Machine-learning estimates, not calculations

surrogate r2SCAN+rVV10 predicts that thorium(100) deposited on cadmium telluride (110) (remark: this method failed a lab check: work of separation) has a work of interfacial separation of 1.58 J m-2. surrogate r2SCAN+rVV10 predicts that P63/mmc Ru(0001) on R-3c GaF3(01-12) (remark: this method failed a lab check: work of separation) has a work of interfacial separation of 0.75 J m-2. surrogate r2SCAN+rVV10 predicts that Im-3m Ta(110) on Pm-3m Ti3AlC(110) has a work of interfacial separation of 4.62 J m-2. surrogate r2SCAN+rVV10 gives barium ditelluride (100) deposited on Sr3As4(010) a work of interfacial separation of 0.75 J m-2. surrogate r2SCAN+rVV10 gives zirconium ditelluride (0001) deposited on molybdenum phosphide (10-11) a work of interfacial separation of 1.09 J m-2. surrogate r2SCAN+rVV10 gives strontium(001) in contact with calcium carbonate (10−14) (remark: this method failed a lab check: a work of adhesion's change between two substrates) a work of separation (WoS) of 0.54 J m-2. surrogate r2SCAN+rVV10 predicts that ScRh3(100) deposited on Bi2OS2(001) (remark: this method failed a lab check: work of separation) has a work of interfacial separation of 2.78 J m-2. surrogate r2SCAN+rVV10 gives Pm-3m NdZn(111) on Fd-3m TiW(110) [bcc (110)] a work of interfacial separation of 3 J m-2. surrogate r2SCAN+rVV10 predicts that Au(111) on ZnF2(100) (rutile structure) (remark: this method has passed no lab check, and failed one on pairs that react) has a work of separation (WoS) of 0.39 J m-2. surrogate r2SCAN+rVV10 gives P213 CoSi(111) on P-3m1 CaMg2N2(0001) (remark: this method failed a lab check: work of separation) a work of interfacial separation of 2.53 J m-2. surrogate r2SCAN+rVV10 predicts that LaRu2(110) deposited on titanium trialuminide (112) has a work of interfacial separation of 3.56 J m-2. surrogate r2SCAN+rVV10 predicts that Mo3Ge(100) deposited on ZrRu(110) has a work of interfacial separation of 3.82 J m-2. surrogate r2SCAN+rVV10 gives AuSn4(001) deposited on trigonal lanthanum oxide (0001) (remark: this method failed a lab check: work of separation) a work of interfacial separation of 0.68 J m-2. surrogate r2SCAN+rVV10 gives hexagonal lanthanum(0001) deposited on Hf5Al3N(10-11) a work of interfacial separation of 2.63 J m-2. surrogate r2SCAN+rVV10 predicts that CoPt(101) deposited on sodium sulfide (111) (remark: this method failed a lab check: work of separation) has a work of interfacial separation of 0.58 J m-2. surrogate r2SCAN+rVV10 predicts that calcium(111) deposited on strontium orthotitanate (001) (remark: this method failed a lab check: work of separation) has a work of interfacial separation of 0.87 J m-2. surrogate r2SCAN+rVV10 gives nickel(001) in contact with tantalum pentoxide (100) (remark: this method failed a lab check: a work of adhesion's change between two substrates) a work of separation (WoS) of 1.44 J m-2. surrogate r2SCAN+rVV10 predicts that Fd-3m NdMg2(110) on R-3m NiCl2(0001) (remark: this method failed a lab check: work of separation) has a work of interfacial separation of 0.86 J m-2. surrogate r2SCAN+rVV10 gives Hf2Te(001) deposited on titanium dioxide (100) [P4_2/mnm] (remark: this method failed a lab check: work of separation) a work of interfacial separation of 1.2 J m-2. surrogate r2SCAN+rVV10 predicts that yttrium hexaboride (111) deposited on boron arsenide (100) (remark: this method failed a lab check: work of separation) has a work of interfacial separation of 1.75 J m-2. surrogate r2SCAN+rVV10 predicts that Ti2AlN(0001) deposited on Pt2B(0001) has a work of interfacial separation of 6.25 J m-2. surrogate r2SCAN+rVV10 predicts that P213 CoSi(100) on P63cm YInO3(10-10) (remark: this method failed a lab check: work of separation) has a work of interfacial separation of 1.68 J m-2. surrogate r2SCAN+rVV10 predicts that barium germanate (001) deposited on cesium oxide (0001) has a work of interfacial separation of 0.28 J m-2. surrogate r2SCAN+rVV10 predicts that cesium hexachloroplumbate(IV) (110) deposited on lutetium stannate (110) has a work of interfacial separation of 0.58 J m-2.